According to ML-r2SCAN with HSE06 band edges, the V_P defect in Be₂Ge₂NP₃ in C2, monoclinic (remark: further charges may be stable) has an ε(0/-) − Ev of 1.11 eV.
At the ML-HSE06 hybrid DFT level, the Sn_Te defect in OTe in P4₂/m, tetragonal (remark: further charges may be stable) shows an ε(0/-) − Ev of 0.87 eV.
At the ML-r2SCAN with HSE06 band edges level, the In_Ge defect in Li₄GeO₄ in P-1, triclinic (remark: further charges may be stable) shows an ε(0/-) − Ev of 2.23 eV.
According to ML-DD-RSH-CAM, the F_Se defect in InSe in P6₃/mmc, hexagonal (remark: further charges may be stable) has an ε(0/-) − Ev of 1.22 eV.
According to ML-r2SCAN with HSE06 band edges, the Au_Y defect in CaY₂S₄ in Pnma, orthorhombic (remark: further charges may be stable) has an ε(0/-) − Ev of 1.10 eV.
At the ML-r2SCAN with HSE06 band edges level, the C_O defect in AlSiO₃ in P-31m, trigonal (remark: further charges may be stable) shows an ε(0/-) − Ev of 2.68 eV.
According to ML-r2SCAN with HSE06 band edges, Mg on Al's site in Ga3AlP4 in P-43m (remark: further charges may be stable) has an ε(0/-) − Ev of 0.07 eV.
According to ML-r2SCAN with HSE06 band edges, the Al_Zr defect in ordered Hf₀.₇₅Zr₀.₂₅O₂ in P-1, triclinic (remark: further charges may be stable) has an ε(0/-) − Ev of 1.13 eV.
At the ML-DD-RSH-CAM level, the V_As defect in Ca₂Sn₂As₃N in C2, monoclinic (remark: further charges may be stable) shows an ε(0/-) − Ev of 0.94 eV.
According to ML-DD-RSH-CAM, the V_Ag defect in AgAl₃As₂S₂ in P-4m2, tetragonal (remark: further charges may be stable) has an ε(0/-) − Ev of 0.25 eV.
According to ML-r2SCAN with HSE06 band edges, N on Se's site in ZnSe in P63mc (remark: further charges may be stable) has an ε(0/-) − Ev of 0.09 eV.
At the ML-HSE06 hybrid DFT level, the Si_V defect in RbVO(As₂O₇) in P2₁/c, monoclinic (remark: further charges may be stable) shows an ε(0/-) − Ev of 2.66 eV.
At the ML-DD-RSH-CAM level, Cu vacancy in CuGaSeS in I212121 (remark: further charges may be stable) shows an ε(0/-) − Ev of 0.08 eV.
According to ML-HSE06 hybrid DFT, the Ni_F defect in SrZnCdF₆ in P1, triclinic (remark: further charges may be stable) has an ε(0/-) − Ev of 5.05 eV.
According to ML-r2SCAN with HSE06 band edges, the V_Li defect in LiHfBO₄ in I-4, tetragonal (remark: further charges may be stable) has an ε(0/-) − Ev of 1.42 eV.
At the ML-HSE06 hybrid DFT level, Ce on Cu's site in SrCuSF in P4/nmm (remark: further charges may be stable) shows an ε(0/-) − Ev of 2.59 eV.